Surrogate-model predictions

Formula & Space group & Case & Method & Remark & Transition level above valence band (-2/-3) [eV] \\
\hline
HfZrO4 & Pc & Na on Hf's site next to a vacancy of O, an ordered alloy & ML-predicted HSE06 & shallow levels aren't counted & 4.91 \\